Estimates for ideal, clean interfaces

| crystal | functional | remark | work of separation [J/m²] |
|---|---|---|---|
| I4/mcm Mo5Si3(101)/P4/mmm FePd(101) | ML-r2SCAN+rVV10 | - | 3.93 |
| P-62m TaN(10-11)/C2/m CoGe(110) | ML-r2SCAN+rVV10 | - | 3.22 |
| Pbam Ti9Se2(010) on P-3m1 Ge2As2Te5(0001) | ML-r2SCAN+rVV10 | this method failed a lab check: work of separation | 1.29 |
| C2/m TaTe2(20-1)/P-3m1 La2O2S(0001) | ML-r2SCAN+rVV10 | this method failed a lab check: work of separation | 0.43 |